1. Al0.75Ga0.25As0.8125Sb0.1875/InP on InP(001): ML-HSE06 + spin-orbit coupling (remark: this method failed a lab check) hole barrier from the first layer into the second 0.37 eV
2. HgxCd1−xS (x = 0.0625)/InxAl1−xP (x = 0.75), strained to GaAs0.0625Sb0.9375 (001): ML-HSE06 + spin-orbit coupling (remark: this method failed a lab check) hole barrier from the first layer into the second -0.78 eV
3. InxAl1−xAs (x = 0.6875)/InxAl1−xAs (x = 0.5), strained to GaSb (001): ML-HSE06 + spin-orbit coupling (remark: this method failed a lab check) hole barrier from the first layer into the second 0.04 eV
4. AlxGa1−xSb (x = 0.3125)/AlxGa1−xSb (x = 0.0625), strained to InP (110): ML-HSE06 + spin-orbit coupling (remark: this method failed a lab check) hole barrier from the first layer into the second -0.10 eV
5. InxGa1−xAs (x = 0.3125)/Si1−xGex (x = 0.5), strained to MgS (110): ML-HSE06 + spin-orbit coupling (remark: this method failed a lab check) hole barrier from the first layer into the second -0.03 eV
6. InxAl1−xP (x = 0.875)/In0.125Al0.5625Ga0.3125As0.375Sb0.625, strained to InAs0.625P0.375 (001): ML-HSE06 + spin-orbit coupling (remark: this method failed a lab check) hole barrier from the first layer into the second -0.58 eV
7. InAs1−xPx (x = 0.8125)/InxAl1−xAs (x = 0.9375), strained to In0.625Al0.375As (001): ML-HSE06 + spin-orbit coupling (remark: this method failed a lab check) hole barrier from the first layer into the second -0.38 eV
8. InxAl1−xN (x = 0.3125)/InxGa1−xN (x = 0.375), strained to InN (0001): ML-HSE06 + spin-orbit coupling (remark: this method failed a lab check) hole barrier from the first layer into the second -0.26 eV